IrCoLa$_{2}$ [Amm2] by ML-r2SCAN => ε″ (interband, 1.25 eV) 33.8
Zr$_{3}$Fe$_{4}$O$_{12}$ [P$\bar{1}$], temperature: 300 K by ML-r2SCAN => percentage contribution of four-phonon processes to the scattering of heat-carrying phonons 7.6